# Estimates from a network trained on simulations for materials that may not exist (not calculations)

Calculations on Pd(001) on RhSi(110) (FeSi structure) with ML-r2SCAN+rVV10 (remark: this method failed a lab check) yield an ideal work of separation of 3.86 J m⁻². Calculations on LaRh3Si2 (P6/mmm) with ML-r2SCAN yield a bare plasma frequency ωpl of 4.94 eV. With ML-r2SCAN+rVV10, we obtain for a-Se70In30 (remark: a learned potential made the glass) a Young's modulus (Y) of 27.3 GPa. Calculations on SnGe2O6 (P-31m) with ML-r2SCAN+rVV10 yield a shear elastic modulus of 133 GPa. Calculations on a film of Ni(111) on Nb-terminated aluminium diboride-structured NbB2(0001) with ML-r2SCAN+rVV10 (remark: this method failed a lab check) yield an ideal work of separation of 5.42 J m⁻². Calculations on a Ga2AsP(112) [zincblende (110)]/SnO2(100) junction, lattice match 2 with ML-r2SCAN+rVV10 (remark: this method failed a lab check) yield an ideal work of separation of 0.93 J m⁻². With ML-r2SCAN, we obtain for a ScB2/4H-SiC(0001) Schottky junction an interfacial energy σ of 0.75 J m⁻². With ML-HSE06, we obtain for BaLaCrO4 (I4mm) an optical permittivity ε_opt of 4.53.